crystal; symmetry; method; real dielectric function ε1(633 nm)
Al2Ni2Ti2V; R-3m; ML-r²SCAN; 7.2